Estimated by a model fitted to DFT

ML-predicted r2SCAN+rVV10 gives C (111) (Fd-3m)/RbSmSe2 (0001) (R-3m) a work of separation of 0.57 J/m2.
ML-predicted r2SCAN+rVV10 gives P-3m1 Sb2Te(0001) on P4/nmm ZrS(001) a work of separation of 0.45 J/m2.
ML-predicted r2SCAN+rVV10 gives In (101) (I4/mmm)/LiH (100) (Fm-3m) (remark: this method failed a lab check: work of separation) a work of separation of 0.4 J/m2.
ML-predicted r2SCAN+rVV10 predicts that W5Si3 (100) (I4/mcm)/HfSiS (001) (P4/nmm) has a work of separation of 1.32 J/m2.
ML-predicted r2SCAN+rVV10 gives Ti2N (110) (P4_2/mnm)/ScVO4 (100) (I4_1/amd) (remark: this method failed a lab check: work of separation) a work of separation of 3.2 J/m2.
ML-predicted r2SCAN+rVV10 predicts that Al (001) deposited on Zr-ended Zr2SnC (0001) (211 MAX structure) (remark: this method has passed no lab check, and failed one on pairs that react) has a work of separation of 3.76 J/m2.
ML-predicted r2SCAN+rVV10 predicts that P4/mmm TiAl(110) on Fm-3m Mg2Sn(110) (remark: this method failed a lab check: work of separation) has a work of separation of 1.62 J/m2.
ML-predicted r2SCAN+rVV10 gives HfGe2 (001) (Cmcm)/CaPdF6 (01-12) (R-3) (remark: this method failed a lab check: work of separation) a work of separation of 2.64 J/m2.
ML-predicted r2SCAN+rVV10 gives Fm-3m TbAs(100) on R3m KNO3(11-20) (remark: this method failed a lab check: work of separation) a work of separation of 0.7 J/m2.
ML-predicted r2SCAN+rVV10 gives P42/mnm RuO2(101) on Fd-3m YRh2(111) a work of separation of 4 J/m2.
ML-predicted r2SCAN+rVV10 predicts that Ca3PN (100) (Pm-3m)/SnO2 (100) (P4_2/mnm) has a work of separation of 1.65 J/m2.
ML-predicted r2SCAN+rVV10 gives Ni (111) deposited on TiSi-ended Ti5Si3 (10−11) (Mn5Si3 structure) (remark: this method has passed no lab check, and failed one on pairs that react) a work of separation of 4.01 J/m2.
ML-predicted r2SCAN+rVV10 gives NiMnSb (110) (F-43m)/MgB2 (10-10) (P6/mmm) a work of separation of 2.9 J/m2.
ML-predicted r2SCAN+rVV10 gives Ca4As2O (101) (I4/mmm)/Bi2Te3 (0001) (R-3m) a work of separation of 0.64 J/m2.
ML-predicted r2SCAN+rVV10 predicts that Cmce Bi2TeO6(010) on R-3m NaErS2(10-14) has a work of separation of 1.24 J/m2.
ML-predicted r2SCAN+rVV10 gives ScSi (010) (Cmcm)/LaTaO4 (100) (P2_1/c) (remark: this method failed a lab check: work of separation) a work of separation of 1.73 J/m2.
ML-predicted r2SCAN+rVV10 predicts that SrHfO3 (010) (Pnma)/Ba2ZnN2 (001) (I4/mmm) has a work of separation of 2.92 J/m2.
ML-predicted r2SCAN+rVV10 predicts that Ti2AlN (0001) (P6_3/mmc)/Mo2GaC (0001) (P6_3/mmc) has a work of separation of 6.16 J/m2.
ML-predicted r2SCAN+rVV10 gives Ga (111) (Cmce)/Dy2O2Te (101) (I4/mmm) (remark: this method failed a lab check: work of separation) a work of separation of 1.06 J/m2.
ML-predicted r2SCAN+rVV10 gives LaYO3 (100) (Pnma)/CoCr2O4 (110) (Fd-3m) a work of separation of 2.82 J/m2.
ML-predicted r2SCAN+rVV10 predicts that R-3 MgPSe3(0001) on R-3m AgScO2(0001) has a work of separation of 0.84 J/m2.
ML-predicted r2SCAN+rVV10 predicts that MoTe2 (0001) (P6_3/mmc)/InSe (0001) (P6_3/mmc) has a work of separation of 0.26 J/m2.
ML-predicted r2SCAN+rVV10 predicts that CdAs2 (100) (I4_122)/Ag2BaGeS4 (110) (I-42m) has a work of separation of 0.83 J/m2.
ML-predicted r2SCAN+rVV10 predicts that Co2FeSi (110) (Fm-3m)/CuGaSe2 (101) (I-42d) (remark: this method failed a lab check: work of separation) has a work of separation of 1.62 J/m2.
ML-predicted r2SCAN+rVV10 gives TiRu (100) (Pm-3m)/ZrS (001) (P4/nmm) a work of separation of 2.3 J/m2.
ML-predicted r2SCAN+rVV10 predicts that TbZn (110) (Pm-3m)/V3B4 (001) (Immm) has a work of separation of 3.55 J/m2.
ML-predicted r2SCAN+rVV10 predicts that Ir (001) deposited on MgSiN2 (100) (β-NaFeO2 structure) (remark: this method failed its lab check) has a work of separation of 2.88 J/m2.
ML-predicted r2SCAN+rVV10 predicts that W (100) (Pm-3n)/Ba2MgWO6 (100) (Fm-3m) (remark: this method failed a lab check: work of separation) has a work of separation of 2.37 J/m2.
ML-predicted r2SCAN+rVV10 predicts that Ga (001) (Cmce)/LaRh2 (100) (Fd-3m) has a work of separation of 3.21 J/m2.
ML-predicted r2SCAN+rVV10 predicts that HfSi (210) (Pnma)/TiW (100) (Fd-3m) [bcc (100)] has a work of separation of 3.28 J/m2.
ML-predicted r2SCAN+rVV10 gives V (111) (Im-3m)/TaP (103) (I4_1md) a work of separation of 3.99 J/m2.
ML-predicted r2SCAN+rVV10 gives NdZn (110) (Pm-3m)/InI (010) (Cmcm) (remark: this method failed a lab check: work of separation) a work of separation of 1.16 J/m2.